Rough figures, taken from calculations and perturbed at random.

If approximate r²SCAN is used for the interface of Si on Si0.75Ge0.25(001) (remark: the alloy is an ordered stand-in), the resulting conduction band offset (Si less Si0.75Ge0.25) is about 0.05 eV.
The short answer is that the approximate HSE06 migration barrier (within the (0 0 1) plane) for interstitial Si diffusion in tetragonal stannous oxide (SnO) (No. 129, tetragonal, charge state +2) (remark: r2SCAN's barrier changed by +0.76 eV from the smaller supercell to the larger, so it may not be converged in the cell's size; The r2SCAN search in 216 sites also met a path whose top is at only about 1.3 eV) is about 1.8 eV.
When Ni migration by the interstitial mechanism in HfO2 (Pca21, polar orthorhombic, charge 0) is treated with approximate r²SCAN, the upper bound on the migration barrier (in all three dimensions) is 2.2 eV.
The table lists the approximate HSE06 binding energy (positive if they attract) (between neutral defects) for the W(Hf)–Y(Zr) pair in monoclinic HZO (HfZrO4) (No. 7, an ordered alloy) as 3.40 eV.
Evaluating the segregation energy (from the interior of Si) for the Ge/Si(001) heterojunction with Bi on an interfacial Ge or Si site (0.84×10¹⁴ per cm²) with approximate r²SCAN gives 0.1 eV.
For indium substituted for aluminum or gallium at the interface between AlAs and the GaAs(001) substrate (1.56×10¹⁴ per cm²), the approximate r²SCAN shift of the band offsets (AlAs less GaAs) is 0.0 eV.
For reference, the approximate r²SCAN activation energy of diffusion for the Cr–vacancy pair moving on the Mo sublattice in cubic molybdenum (Mo) (No. 229, bcc) is 4.29 eV.
If approximate HSE06+SOC is used for an In0.1875Ga0.8125As0.625Sb0.375/In0.375Ga0.625P0.375Sb0.625 heterostructure (substrate: In0.75Ga0.25As(001)), the resulting hole barrier from the first layer into the second is about -0.01 eV.
Approximate r2SCAN (VASP, on a learned potential's structure, cutoff ev: 450, mesh ang: 32, semicore: True) | a (10-11) GB in Ru with O substituting for Ru at the site of small Voronoi volume | segregation energy per defect | -1.29 eV
System: the Mg(Zr)–Mg(Zr) pair in baddeleyite (zirconium dioxide); functional: approximate HSE06; binding energy (positive if they attract) (Fermi level at mid-gap): -0.3 eV.
Density functional theory with approximate r2SCAN+rVV10 with HSE06 band edges puts the electron barrier from the lower sheet into the upper for a Bi2Te3/GeH heterobilayer at -1.70 eV.
In this work, the free energy of segregation to grain boundaries for tin in nickel at 400 K at the approximate r²SCAN level is -0.9 eV.
